Machine-learning estimates, not calculations

Cu₃TaS₄ (110) [P4̄3m] on an YScO₃ (100) [Pnma] substrate / ML-predicted r2SCAN+rVV10 / work of separation 1.1 J/m²
Cu (110) [Fm3̄m] on a W (111) [Im3̄m] substrate / ML-predicted r2SCAN+rVV10 / work of separation 4.2 J/m²